Surrogate-model predictions

cubic BAs (space group F-43m), nearest-neighbor pair of interstitial Co and Si on the As site by ML-estimated HSE06 => charge-neutral pair binding energy 2.31 eV
quartz (SiO2) (space group P3221), N_O-O_i pair by ML-predicted HSE06 => reaction energy gain for N_O(-1) + O_i(0) → N_O–O_i(-1) 1.98 eV
4H-SiC, nearest-neighbor pair of Zn substituting for Si and substitutional Cl on the C sublattice by surrogate HSE06 => energy gain upon Cl_C(+1) + Zn_Si(-2) → Cl_C–Zn_Si(-1) 2.58 eV
β-Ga2O3, gallium atom at an interstitial site beside a gallium atom at an interstitial site by ML-predicted HSE06 => neutral-state association energy 0.69 eV